Machine-learning estimates, not calculations

formula; space group; system; theory; remark; transition level above valence band (+1/0) [eV]
monoclinic HfO2; P21/c; C on O's site next to Na on Hf's site; ML-predicted HSE06 hybrid DFT; shallow levels aren't counted; 3.35